Rough figures, taken from calculations and perturbed at random.

Density functional theory with approximate r²SCAN puts the segregation energy E_seg from the Si0.75Ge0.25 interior for Tl_Ge or Tl_Si at the interface between Si and the Si0.75Ge0.25(001) substrate (2D concentration of 0.83×10¹⁴ atoms per cm²) (remark: the alloy is an ordered stand-in) at about 0.1 eV.
For Rb2O (100) on a Mg3NF3 (100) substrate, the approximate r2SCAN+rVV10 with HSE06 band edges valence band discontinuity ΔEv (positive if higher in Rb2O) is 3.6 eV.
Within the approximate HSE06 approximation, the segregation energy E_seg from the GaAs interior for Zn in place of Al or Ga at the interface of Al0.25Ga0.75As on GaAs(001) (1.56×10¹⁴ per cm²) takes the value 0.0 eV.
We consider the nitrogen–vacancy complex (N_O–V_Zn) in InGaZnO4 (IGZO) (P2/m, ordered alloy) (remark: the host may rearrange around N_O–v_Zn(+1); N_O–v_Zn can rearrange into a lower defect), for which the approximate HSE06 (1+/2-) thermodynamic transition level above the valence band edge is 2.22 eV.
Approximate HSE06 predicts the metastable (2-/3-) thermodynamic transition level below the conduction band edge for the carbon–fluorine complex (C_Si–F_C) in 4H-silicon carbide (P63mc) to be about -0.6 eV.
System: manganese hopping between interstitial positions in BAs (boron arsenide) (F-43m, zinc-blende, charge state +1, unpaired electrons: 4); functional: approximate r²SCAN; 3D migration energy barrier Em: about 1.56 eV.
